Estimates for ideal, clean interfaces

tetragonal MoSi2(101)/orthorhombic Sr2PdO3(101) was studied in surrogate r2SCAN+rVV10 (remark: this method failed a lab check: work of separation), where its work of separation equals 0.9 J/m².
orthorhombic Ti3B4(001)/tetragonal BaTiO3(110) was studied in surrogate r2SCAN+rVV10 (remark: this method failed a lab check: work of separation), where its work of separation equals 2.1 J/m².
Within surrogate r2SCAN+rVV10, cubic HoTl(111)/cubic Ir(100) is found to have a work of separation of 4.4 J/m².
tetragonal CoSn2(110)/cubic SrO(100) was studied in surrogate r2SCAN+rVV10 (remark: this method failed a lab check: work of separation), where its work of separation equals 0.7 J/m².
tetragonal ZrH2(101)/anti-ThCr2Si2-type Gd2BiO2(001) was studied in surrogate r2SCAN+rVV10, where its work of separation equals 1.8 J/m².
Within surrogate r2SCAN+rVV10, bcc Cs(110)/cubic ThO2(110) (remark: this method failed a lab check: work of separation) is found to have a work of separation of 0.4 J/m².
Within surrogate r2SCAN+rVV10, P4/nmm WO3(001) on I-4 ZnGa2Te4(100) is found to have a work of separation of 0.2 J/m².
inverse perovskite Ti3InN(111)/tetragonal TiAlN2(110) [rock salt (100)] was studied in surrogate r2SCAN+rVV10, where its work of separation equals 2.5 J/m².
P-6m2 ZrTe(11-20) on I41md NbAs(101) was studied in surrogate r2SCAN+rVV10, where its work of separation equals 1.8 J/m².
Within surrogate r2SCAN+rVV10, orthorhombic CaBr2(100)/rhombohedral BaSiF6(11-20) is found to have a work of separation of 0.4 J/m².
Within surrogate r2SCAN+rVV10, the Sr(001)/ZrO2(110) (polar orthorhombic hafnia type) interface (remark: this method failed a lab check: a work of adhesion's change between two substrates) is found to have a work of separation of 1.2 J/m².
Within surrogate r2SCAN+rVV10, the Ca(111)/calcite-structured MgCO3(10−14) interface (remark: this method failed a lab check: a work of adhesion's change between two substrates) is found to have a work of separation of 0.6 J/m².